ML estimates for real and hypothetical materials:

Q: What does ML-r2SCAN+rVV10 give for Mn4Sb2O [I4/mmm]?
A: The volume scaling exponent of the magnetic moment is 0.40.

Task: estimate the ML-DFT (r2SCAN) result for Mo(S2O5)(SO4) [Cc].
Answer: volume scaling exponent of the magnetic moment 0.04

Q: What does ML-r2SCAN+rVV10 give for Ni(ReO4)2 [R-3]?
A: The volume scaling exponent of the magnetic moment is -0.04.

Task: estimate the ML-DFT (r2SCAN) result for K9Sr6Co3Te2O18 [P1].
Answer: volume scaling exponent of the magnetic moment 0.05

Task: estimate the ML-DFT (r2SCAN) result for Ag2PdCrF6 [C2/m].
Answer: volume scaling exponent of the magnetic moment 0.07

Q: What does ML-DFT (r2SCAN) give for Mg20MnW3Au8 [P1]?
A: The volume scaling exponent of the magnetic moment is 0.49.

Q: What does ML-DFT (r2SCAN) give for K3Cd13FeAs9P [Pmmm]?
A: The volume scaling exponent of the magnetic moment is 0.23.

Q: What does ML-DFT (r2SCAN) give for Cu2ZrF8 [I222]?
A: The volume scaling exponent of the magnetic moment is 0.03.

Q: What does ML-r2SCAN+U give for PbVO3 [P4mm]?
A: The volume scaling exponent of the magnetic moment is 0.20.

Task: estimate the ML-DFT (r2SCAN) result for Ti2MoPtAl2 [P-6m2].
Answer: volume scaling exponent of the magnetic moment 4.26

Task: estimate the ML-r2SCAN+U result for Sr2CrTaO6 [I4/m].
Answer: volume scaling exponent of the magnetic moment 0.19

Q: What does ML-r2SCAN+U give for LiMn3AlBiO10 [C2]?
A: The volume scaling exponent of the magnetic moment is 0.42.

Task: estimate the ML-DFT (r2SCAN) result for La2PtCu3 [Imm2].
Answer: volume scaling exponent of the magnetic moment 1.44

Q: What does ML-DFT (r2SCAN) give for Hf2V3Ti [R-3m]?
A: The volume scaling exponent of the magnetic moment is 6.03.

Task: estimate the ML-DFT (r2SCAN) result for Mn2AuB2 [Cmmm].
Answer: volume scaling exponent of the magnetic moment 1.03

Q: What does ML-DFT (r2SCAN) give for ScFe2Al10 [Cmcm]?
A: The volume scaling exponent of the magnetic moment is 7.28.

Task: estimate the ML-DFT (r2SCAN) result for Ba2ZnReO6 [I4/m].
Answer: volume scaling exponent of the magnetic moment 0.12

Q: What does ML-DFT (r2SCAN) give for Er2CuN [R-3m] (remark: 4f moments left out)?
A: The volume scaling exponent of the magnetic moment is 0.77.

Q: What does ML-DFT (r2SCAN) give for Cr2P [P422]?
A: The volume scaling exponent of the magnetic moment is 2.10.

Task: estimate the ML-DFT (r2SCAN) result for Rb4Ba3TmIr2O13 [Cmmm] (remark: 4f moments left out).
Answer: volume scaling exponent of the magnetic moment 0.19

Q: What does ML-r2SCAN+U give for Sr3Fe(BO3)3 [R-3]?
A: The volume scaling exponent of the magnetic moment is 0.04.

Task: estimate the ML-DFT (r2SCAN) result for GdCo2Ga [Pmma].
Answer: volume scaling exponent of the magnetic moment 0.33

Task: estimate the ML-DFT (r2SCAN) result for Li4Ca4Cr3Ag [P-3m1].
Answer: volume scaling exponent of the magnetic moment 0.27